Estimates from a network trained on simulations for possibly hypothetical materials

When a Rh (100) contact to single-layer α-In$_{2}$Se$_{3}$ (tetrahedral In down) is calculated with ML-r2SCAN+rVV10 with HSE06 band edges (remark: this method failed a lab check), the n-type Schottky barrier height is 0.14 eV. We ran ML-r2SCAN on a learned potential's paths on Sc$_{\mathrm{i}}$ migration in Co$_{2}$Sc$_{6}$Te in Immm (path: the easiest) and found that its diffusion energy barrier is 0.52 eV. When amorphous SiO2/HfO2 with an oxide layer of 75% Ac and 25% In is calculated with ML-r²SCAN (remark: a learned potential made the glass; this method failed a lab check; the HfO2 is largely crystalline), the V$_{th}$ shift is -0.548 V. When a V (110) contact to single-layer MoSi$_{2}$N$_{4}$ is calculated with ML-r2SCAN+rVV10, the ideal work of separation (unrelaxed) is 1.10 J m-2. When a-Ti$_{0.9}$Nb$_{0.1}$O$_{2.05}$ on top of GaN is calculated with ML-r2SCAN with hybrid band edges (remark: a learned potential made the glass; this method failed a lab check), the ΔE$_{c}$ (Ti$_{0.9}$Nb$_{0.1}$O$_{2.05}$ relative to GaN) is 0.62 eV. We ran ML-r²SCAN on K2Li3Y5C10O30 in P4mm and found that its shear modulus is 31.1 GPa. When C$_{14}$H$_{12}$CdN$_{8}$O$_{2}$ in P-1 is calculated with ML-HSE06, the estimated E$_{g}$ is 3.77 eV. We ran ML-r²SCAN on a neutral europium-site vacancy (VEu) in europium thioaluminate in Fd-3m (Eu-rich conditions) and found that its defect formation energy is 3.25 eV.